Estimated by a model fitted to DFT

Compound  Space group  System  Theory  Remark  Result
4H-SiC  -  Se_C-N_i pair  ML-HSE06  -  binding energy of the +2 complex -0.73 eV
Hf0.5Zr0.5O2 in hafnia's polar orthorhombic form, with Hf and Zr in alternate (001) planes  -  complex of substitutional Mg on the Zr site and N at an interstitial site at nearest-neighbour separation  ML-predicted HSE06  -  binding energy for Mg_Zr(-2) + N_i(-1) → Mg_Zr–N_i(-3) -0.14 eV
monoclinic HfO2  -  Fe-on-Hf substitution directly beside As substituting for Hf  ML-predicted HSE06  -  binding energy in the neutral charge state 2.75 eV
hexagonal La2O3  -  Re_La + V_La complex in charge state -1  surrogate HSE06  -  diffusion barrier 2.35 eV
wurtzite AlN  -  manganese atom occupying an aluminum site paired with titanium substituting for aluminum  ML-estimated HSE06  shallow levels aren't counted  CBM-referenced depth of ε(+1/0) 3.91 eV
In2O3  Ia-3  Mo in interstitial configuration with charge +2, bixbyite  surrogate r2SCAN  -  activation energy for migration 1.66 eV
bixbyite Y2O3  -  Cd_Y-O_i pair  surrogate HSE06  shallow levels aren't counted  transition level above valence band (-1/-3) 2.42 eV
InGaZnO4  P2/m  one As atom in place of a host In atom with one Ga atom in place of a host Zn atom as its nearest neighbour, an ordered alloy  ML-HSE06  -  energy gain upon As_In(0) + Ga_Zn(+1) → As_In–Ga_Zn(+1) 0.12 eV
wurtzite GaN  -  complex of a Li atom occupying a Ga site and a Sb_Ga substitution  ML-predicted HSE06  -  defect-pair binding energy for Li_Ga(-1) + Sb_Ga(+2) → Li_Ga–Sb_Ga(+1) 1.23 eV
β-Ga2O3  -  nearest-neighbor pair of a Nb_Ga substitution and lithium on the gallium site  ML-estimated HSE06  -  complex binding energy, Li_Ga(-1) + Nb_Ga(+2) → Li_Ga–Nb_Ga(+1) 1.38 eV
Si2N2O  Cmc21  O on Si's site next to S on O's site  estimated HSE06  shallow levels aren't counted  E(+1/0) − E_VBM 1.74 eV
wurtzite ZnO  -  interstitial Ru in charge state +4  estimated r2SCAN  -  migration energy 1.51 eV
zinc-blende SiGe  -  N interstitial next to P occupying one Si site, an ordered alloy  estimated HSE06  shallow levels aren't counted  location of ε(+1/0) above the valence band edge 0.09 eV
bulk 2H-MoS2  -  substitutional Zn on the Mo site adjacent to substitutional Al on the Mo site  estimated HSE06  -  pair binding energy for a Fermi level at the valence band's top 0.66 eV
hafnon, HfSiO4  -  Al on the Si sublattice immediately neighbouring Na substituting for Si  ML-estimated HSE06  -  binding energy (positive if they attract) (Al_Si(-1) + Na_Si(-3) → Al_Si–Na_Si(-4)) -1.02 eV
rutile TiO2  P42/mnm  Li on Ti's site next to a vacancy of Ti  surrogate HSE06  shallow levels aren't counted  ε(-3/-7) above the valence band maximum 1.32 eV